A fitted model's guesses for possibly hypothetical materials

According to ML-DD-RSH-CAM, a substitutional magnesium impurity at the copper site in CdCu2S3SeSi [Cm] (remark: further charges may be stable) has a transition level above valence band (+1/0) of 2.61 eV. At the ML-r2SCAN with HSE06 band edges level, a platinum dialuminide/gallium phosphide (001) Schottky contact (remark: this method failed a lab check) shows an electron barrier of 1.29 eV. At the ML-DFT-r2SCAN level, LiScTi2O6 [Pmc21] shows a formation energy of -3.31 eV/atom. According to ML-DFT-HSE06, Mg16S15Se [I-43m] has a predicted band gap of 4.32 eV.